These calculated values have been blurred a little, so none is exact

crystal  system  functional  binding energy (positive if they attract) (vanadium_Si(+1) + C_i(+1) → vanadium_Si–C_i(+2)) [eV]
4H-SiC  complex of a vanadium atom occupying a Si lattice site and the C self-interstitial  approximate HSE06  1.66